Values estimated by a neural network for possibly hypothetical materials (not calculations)

formula  symmetry  method  conduction spin splitting coefficient α [eV Å]
HfScTa<sub>2</sub>IrO<sub>10</sub>  Immm  ML-r2SCAN + SOC  0.0000
Rb<sub>3</sub>LiWS<sub>4</sub>O  Cm  ML-r2SCAN + SOC  0.0754
Na<sub>3</sub>SmBi<sub>6</sub>Se<sub>3</sub>S<sub>9</sub>  P-1  ML-r2SCAN + SOC  0.0000
LaAlGe2O7  P21/c  ML-r2SCAN + SOC  0.0000
P<sub>4</sub>O<sub>7</sub>Se  P-1  ML-r2SCAN + SOC  0.0000
Mg<sub>3</sub>Te<sub>2</sub>Cl<sub>2</sub>  C2/m  ML-r2SCAN + SOC  0.0000
K<sub>3</sub>TaO(HF<sub>2</sub>)F<sub>5</sub>  C2/c  ML-r2SCAN + SOC  0.0000
KVS<sub>2</sub>Cl<sub>2</sub>  Pnma  ML-r2SCAN + SOC  0.0000
Ge<sub>24</sub>H<sub>20</sub>I<sub>2</sub>As<sub>4</sub>O<sub>10</sub>  P-1  ML-r2SCAN + SOC  0.0000
NaGe3H6N6O3  P-1  ML-r2SCAN + SOC  0.0000
C<sub>21</sub>H<sub>36</sub>O<sub>8</sub>  P1  ML-r2SCAN + SOC  0.0103
C<sub>12</sub>H<sub>16</sub>N<sub>2</sub>O<sub>4</sub>Se  C2  ML-r2SCAN + SOC  0.0623
Ag<sub>2</sub>Al<sub>2</sub>Te<sub>3</sub>P  C2  ML-r2SCAN + SOC  0.1973
KLa<sub>5</sub>As<sub>2</sub>O<sub>13</sub>  C2/m  ML-r2SCAN + SOC  0.0000
Se<sub>13</sub>H<sub>22</sub>TeAl<sub>2</sub>  P-1  ML-r2SCAN + SOC  0.0000
Ca<sub>2</sub>Al<sub>2</sub>SiO<sub>7</sub>  P2<sub>1</sub>  ML-r2SCAN + SOC  0.0428
Rb<sub>6</sub>Sb<sub>2</sub>Te<sub>2</sub>Br<sub>3</sub>Cl<sub>5</sub>  I-4m2  ML-r2SCAN + SOC  0.1530
Ba<sub>3</sub>GaS<sub>4</sub>Br  Pnma  ML-r2SCAN + SOC  0.0000
Ag<sub>2</sub>Nb<sub>2</sub>(P<sub>2</sub>O<sub>7</sub>)<sub>3</sub>  P6<sub>3</sub>/m  ML-r2SCAN + SOC  0.0000
C<sub>12</sub>H<sub>16</sub>MgO<sub>8</sub>  P2<sub>1</sub>/c  ML-r2SCAN + SOC  0.0000
CaGe<sub>2</sub>At<sub>3</sub>Cl<sub>3</sub>  I-42m  ML-r2SCAN + SOC  0.5010
MgAl8CdO14  C2/c  ML-r2SCAN + SOC  0.0000
K4Ca3H10  I4/mmm  ML-r2SCAN + SOC  0.0000
Ba<sub>3</sub>Tb<sub>2</sub>O<sub>4</sub>(O<sub>2</sub>)<sub>2</sub>  Cmce  ML-r2SCAN + SOC  0.0000
FrSc(SiO<sub>3</sub>)<sub>2</sub>  C2/c  ML-r2SCAN + SOC  0.0000
Tl<sub>2</sub>ThCl<sub>6</sub>  Fm-3m  ML-r2SCAN + SOC  0.0000
B<sub>7</sub>Se<sub>3</sub>  P2<sub>1</sub>/c  ML-r2SCAN + SOC  0.0000
C9H7SrBF4Sb7  P21/m  ML-r2SCAN + SOC  0.0000
BGaSe<sub>2</sub>  P-1  ML-r2SCAN + SOC  0.0000
Rb<sub>5</sub>CuSb<sub>2</sub>  R-3m  ML-r2SCAN + SOC  0.0000
Y<sub>2</sub>Ti<sub>4</sub>WO<sub>13</sub>  P2<sub>1</sub>2<sub>1</sub>2<sub>1</sub>  ML-r2SCAN + SOC  0.0902
Sr<sub>6</sub>Sb<sub>2</sub>PN  P2<sub>1</sub>/c  ML-r2SCAN + SOC  0.0000